{"formula": "orthorhombic Sc4AuGaAl2", "sg": "Pmmn", "xc": "ML-r²SCAN", "Young's modulus [GPa]": 97}